Rough figures, taken from calculations and perturbed at random.

For an aluminum vacancy in rhombohedral LaAlO₃, approximate r2SCAN gives the metastable (2-/3-) thermodynamic transition level above the valence band edge as about 0.2 eV.
Property: E_seg per defect; system: a Σ11(113) GB in Cu with two C interstitials (sites 1 and 3) in a 4× supercell; approximate r2SCAN value: about -0.9 eV.
[approximate r2SCAN+rVV10 with HSE06 band edges] The VBO (SnS relative to MgPSe₃) for a bilayer with MgPSe₃ on top of SnS (remark: this method failed a lab check: barrier for holes) is about 1.5 eV.
Here the interfacial segregation energy (Ge bulk reference) for Tl_Ge or Tl_Si at the Ge/Si₀.₂₅Ge₀.₇₅(001) heterointerface (1.59×10¹⁴ per cm²) (remark: the alloy is an ordered stand-in) is given by approximate HSE06 as about 0.0 eV.
Approximate HSE06 | the interface of In0.5Ga0.5P on GaAs(001) | CBO (In₀.₅Ga₀.₅P relative to GaAs) | 0.1 eV
For a system consisting of zinc substituted for germanium or silicon at the interface of Si₀.₅Ge₀.₅ grown on Si(001) (0.84×10¹⁴ per cm²) (remark: the alloy is an ordered stand-in), the approximate r2SCAN interfacial segregation energy (Si bulk reference) is about -0.48 eV.
Property: VBO (BeTe relative to SrBi₂Ta₂O₉); system: F-43m BeTe(100) on Cmc21 SrBi2Ta2O9(100); approximate r2SCAN+rVV10 with HSE06 band edges value: 2.57 eV.
Checked the approximate r2SCAN+rVV10 work per unit area to rigidly separate the interface for ML PtTe₂ in contact with HfSiS and got 0.83 J/m².
Approximate HSE06 E_bind (energy cost of separating the pair) for (V_O–Hᵢ)• from V_O× + Hᵢ• for an oxygen vacancy adjacent to an interstitial hydrogen atom in cubic Cu2 O1 (Pn3̄m, No. 224) (remark: the atom fills the vacancy): 1.21 eV.
The value we adopt for the approximate HSE06 E_bind (energy cost of separating the pair) for neutral pair from neutral constituents of substitutional aluminum on the hafnium site adjacent to substitutional aluminum on the hafnium site in m-HfO₂ is 1.5 eV.
If approximate dielectric-dependent hybrid + SOC is used for the CaSnO₃/LaScO₃ heterojunction, strained to LaScO₃ (001), the resulting VBO (CaSnO₃ relative to LaScO₃) is about -0.95 eV.
The predicted E_bind (energy cost of separating the pair) for (As_N–Sc_Ga)• from As_N• + Sc_Ga× for substitutional arsenic on the nitrogen site adjacent to substitutional scandium on the gallium site in Ga1 N1, using approximate HSE06, is about 0.02 eV.
Turning to an amorphous Ti₀.₅₀(Si,Ge)0.50 contact to Si₀.₅Ge₀.₅ with Ge replaced by S in the film (site 15 of wide sample 7, neighbors: 5 Ti, 1 Ge), the approximate r2SCAN (VASP, relaxed) electron Schottky barrier shift ΔφBn amounts to about -0.1 eV.
The approximate r2SCAN prediction for the interfacial segregation energy (Si bulk reference) of the F interstitial at the interface between the Si layer and the underlying Si₀.₇₅Ge₀.₂₅(001) (1.66×10¹⁴ per cm²) (remark: the alloy is an ordered stand-in) is about 0.0 eV.
[approximate PBE0] The (+/-) thermodynamic transition level above the valence band edge for substitutional lithium on the aluminum site adjacent to substitutional yttrium on the aluminum site in Al1 N1 (remark: the host may rearrange around Li_Al–Y_Al(+1)) is about 1.70 eV.
For tetragonal NiF₂(100) covered by tetragonal HfSiO₄(110), the CBO (HfSiO₄ relative to NiF₂) expected from approximate r2SCAN+rVV10 with HSE06 band edges is 1.63 eV.
According to approximate HSE06, the change in band offsets (germanium relative to silicon) for C substituting for Ge or Si at the Ge/Si(110) heterointerface (1.59×10¹⁴ per cm²) equals about 0.01 eV.
The short answer is that the approximate r2SCAN+rVV10 with HSE06 band edges VBO (BaTiO₃ relative to KDyS₂) for rhombohedral KDyS₂(101̄4) covered by orthorhombic BaTiO₃(010) (remark: 4f levels left out) is -2.30 eV.
